Estimates, from a fitted model

ML-estimated atomic volume [Å³]
Ga2Cd3O6 = 13.0
Hg3NaAs2Cl3 = 26
Sr8Zn3N9 = 19.0
NbC0.6748N0.2892 (Fm-3m, cubic) = 11.0
AuInLi = 18.3
NiAgAs = 15.1
ZrP2O9 (Pbca, orthorhombic) = 14.4
Nd3O12SYb5 = 14.5
P3Se3I2Cl33 = 28
PrLi4I3O11 (P-1, triclinic) = 14.0
AgNi12HoYb = 13.2
Ni7V6K4O24 (Cm, monoclinic) = 12.8
B7H7Cl5Ru = 14.1
SnNi2O4 = 10.8
Cu6NbHfS8 = 19.3
Co2Cd11 = 19.7
Li2Be2Ge6O15 = 11.3
In3N5 = 13.2
Li8GaC4F3O = 10.3
Pb2MnGd2O7 = 14.2
Mn0.13InTe2Cu0.87 = 30
HgSiN2 = 12.5
Sc4K3As2O8F9 = 14.6
NbCa5N5 = 16.2
BiAgHf2 = 21
TbAg2F6 = 14.1
CdIS2Bi = 27
WCoCa2S6 (Fm-3m, cubic) = 20
Ag4Tm2Na3Br13 = 29
Fe4BaP2O12 = 12.2
Ho3Al5O12 = 10.7
RbH3C2S3 (P21/c) = 17.8